Approximate values: calculated results with some random noise added.

Within the approximate r2SCAN approximation, the segregation energy at the deepest site for the Pt(F) alloy at 600 K takes the value about -0.63 eV.
For the segregation energy at the deepest site of the Ni(Tc) alloy at 650 K, approximate r2SCAN yields 0.05 eV.
The value we adopt for the approximate r2SCAN segregation energy at the deepest site of Ba in Pd at 850 K is about -1.8 eV.
For the segregation energy at the deepest site of the Al(Cu) alloy at 600 K, approximate r2SCAN yields about -0.7 eV.
For the Ru(Si) alloy at 400 K, approximate r2SCAN gives the segregation energy at the deepest site as -1.26 eV.
For the Au(Be) alloy at 800 K, we find the approximate r2SCAN segregation energy at the deepest site to be -1.1 eV.
Our approximate r2SCAN estimate of the segregation energy at the deepest site for In in Mo at 750 K is -1.6 eV.
The predicted segregation energy at the deepest site for the Pd(Mo) alloy at 500 K, using approximate r2SCAN, is -0.4 eV.
For the Ni(Mg) alloy at 600 K, approximate r2SCAN gives the segregation energy at the deepest site as about -0.9 eV.
If approximate r2SCAN is used for the Ag(Cu) alloy at 700 K, the resulting segregation energy at the deepest site is -0.81 eV.
Our approximate r2SCAN estimate of the segregation energy at the deepest site for the Ta(Y) alloy at 400 K is -1.4 eV.
Density functional theory with approximate r2SCAN puts the segregation energy at the deepest site for the Cu(Cl) alloy at 650 K at about -1.34 eV.
Checked the approximate r2SCAN segregation energy at the deepest site for Cu in Ag at 700 K and got about -0.1 eV.
At the approximate r2SCAN level, the segregation energy at the deepest site for the Pd(Y) alloy at 750 K is about -1.0 eV.
Checked the approximate r2SCAN segregation energy at the deepest site for Ir in Cu at 750 K and got -0.13 eV.
